ML-r2SCAN+rVV10 gives a Cs3Bi5O9(10-10) slab in P31m a γ_surf of 0.35 J/m².
ML-r2SCAN gives the (001) surface of CaTa4Zn2O13 in Imm2 a γ_surf of 1.20 J/m².
ML-r2SCAN+rVV10 predicts that a Ca6SiSb(100) slab in Fm-3m has a γ_surf of 0.61 J/m².
ML-r2SCAN predicts that the (10-10) surface of LiCu2S2 in P-3m1 has a γ_surf of 0.42 J/m².
ML-PBEsol predicts that a Ti2CrPt(112) slab in P4/mmm has a γ_surf of 2.45 J/m².
ML-r2SCAN+rVV10 gives a Sr2Li2ZnSnS6(100) slab in Fdd2 a γ_surf of 0.64 J/m².
ML-r2SCAN predicts that a Nb2Rh2InBi(312) slab in I-42d has a γ_surf of 1.83 J/m².
ML-r2SCAN+rVV10 gives a La5Fe2Si6(0001) slab in R-3m a γ_surf of 1.16 J/m².
ML-rev-vdW-DF2 gives an Al2Sb2Te5(001) slab in C2/m a γ_surf of 0.12 J/m².
ML-r2SCAN+rVV10 predicts that a Cu3Mg2(001) slab in I4/mmm has a γ_surf of 1.17 J/m².
ML-r2SCAN+rVV10 predicts that a C8H8Na2CoN2S2(11-1) slab in C2/c has a γ_surf of 0.19 J/m².
ML-r2SCAN gives the (001) surface of Mn7V4Mo2C7 in P-4 a γ_surf of 1.87 J/m².